Estimates for ideal, clean interfaces

Task: estimate the surrogate r2SCAN+rVV10 result for Be (0001) deposited on RhSi (110) (remark: this method has passed no lab check, and failed one on pairs that react).
Answer: interfacial work of separation 2.58 J/m^2

Q: What does surrogate r2SCAN+rVV10 give for Be (101̄0) on an Al (111) substrate?
A: The interfacial work of separation is 2.26 J/m^2.

Task: estimate the surrogate r2SCAN+rVV10 result for LaPb₃ (110) on a V₃Ge (100) substrate.
Answer: interfacial work of separation 2.28 J/m^2

Task: estimate the surrogate r2SCAN+rVV10 result for TiAl (101) deposited on TiAl-terminated Ti₃AlC (111) (remark: this method has passed no lab check, and failed one on pairs that react).
Answer: interfacial work of separation 3.98 J/m^2

Q: What does surrogate r2SCAN+rVV10 give for TmTl (111) on a LuIr₂ (111) substrate?
A: The interfacial work of separation is 3.97 J/m^2.

Q: What does surrogate r2SCAN+rVV10 give for YB₄ (001) on a Fe (110) substrate?
A: The interfacial work of separation is 3.5 J/m^2.

Task: estimate the surrogate r2SCAN+rVV10 result for Cmcm YGe3(010) on I41/amd YSi2(001).
Answer: interfacial work of separation 2.48 J/m^2

Q: What does surrogate r2SCAN+rVV10 give for P-6m2 WC(10-10) on F-43m CuI(111)A (remark: this method failed a lab check: work of separation)?
A: The interfacial work of separation is 1.2 J/m^2.

Q: What does surrogate r2SCAN+rVV10 give for Pm-3m TmTl(111) on R-3c Al2O3(01-12) (remark: this method failed a lab check: work of separation)?
A: The interfacial work of separation is 1.68 J/m^2.

Task: estimate the surrogate r2SCAN+rVV10 result for Ti₃Al (0001) on an Al₄C₃ (0001) substrate (remark: this method failed a lab check: work of separation).
Answer: interfacial work of separation 2.14 J/m^2

Q: What does surrogate r2SCAN+rVV10 give for NdMg₂ (110) on a β-W (110) substrate?
A: The interfacial work of separation is 3.36 J/m^2.

Task: estimate the surrogate r2SCAN+rVV10 result for Th₂N₂Te (103) on a Rb₂PtS₂ (011) substrate.
Answer: interfacial work of separation 0.39 J/m^2

Task: estimate the surrogate r2SCAN+rVV10 result for PaN (111) on a Ru₅Si₃ (010) substrate.
Answer: interfacial work of separation 4.86 J/m^2

Task: estimate the surrogate r2SCAN+rVV10 result for LaZn₅ (101̄0) on a Sb₂Te₃ (0001) substrate (remark: this method failed a lab check: work of separation).
Answer: interfacial work of separation 1.29 J/m^2

Q: What does surrogate r2SCAN+rVV10 give for PtSn (101̄0) on a SrNbO₃ (100) substrate?
A: The interfacial work of separation is 1.64 J/m^2.

Task: estimate the surrogate r2SCAN+rVV10 result for GdVO₄ (100) on a RbLaS₂ (0001) substrate.
Answer: interfacial work of separation 0.27 J/m^2